Predictions of a model fitted to DFT for known or invented materials.

[ML-DFT-HSE06] Ba2 Fe2 O5 (space group Ima2): static dielectric constant ε_0 = 20